Read every value below as a machine-learned estimate of what the stated method would give, not as a calculation or measurement. Some random noise has been added.

In ML-HSE06, the binding energy (positive if they attract) (between neutral defects) associated with a complex of a selenium substitutional on silicon and a strontium substitutional on silicon (Se$_\text{Si}$–Sr$_\text{Si}$) in zinc blende SiGe (an ordered alloy) is 1.8 eV.
System: a molybdenum–phosphorus defect pair (Mo_Sn–P_O) in α-stannous oxide (P4/nmm); functional: ML-HSE06; E_bind for neutral pair from neutral constituents (positive if bound): 1.3 eV.
Next is a substitutional N impurity at the O site next to the Hf interstitial (N_O–Hfᵢ) in cubic Sc₂O₃ (Ia3̄), where ML-HSE06 puts the association energy (neutral pair from neutral constituents, > 0 is attractive) at 5.72 eV.
For Cu(111) deposited over 8.2 F atoms per square nanometre on Ti-terminated Ti₅Si₃(101̄1) (remark: not checked against measurements), the ML-r²SCAN separation energy per unit area (after relaxation, impurity kept on the side that minimizes the energy) is 0.8 J m⁻².
What does ML-HSE06 give for the binding energy (positive if they attract) (between neutral defects) of a S–vacancy defect pair (S_i–V_O) in baddeleyite (ZrO2)? 7.2 eV.
For a system consisting of ZrSi on Ge(110) with substitutional Sb on the Ge site at the interface (remark: an idealized interface), the ML-r²SCAN dopant segregation energy (positive if the dopant prefers the semiconductor interior to every interface site) is -1.3 eV.
The table lists the ML-HSE06 pair binding energy (neutral defects, positive means attraction) for a defect pair of Ta in an interstitial position and vanadium in an interstitial position in tungstenite (WS2) (P63/mmc) as 1.1 eV.
ML-HSE06 predicts the binding energy (energy released when two neutral defects form a neutral pair) for the 1NN complex of substitutional Re on the Mo site with the Mo monovacancy in ML MoSe₂ to be 0.8 eV.
The short answer is that the ML-HSE06 pairing energy (> 0 is attractive) for neutral defects for substitutional Mn paired with a Fe interstitial in germanium is 2.2 eV.
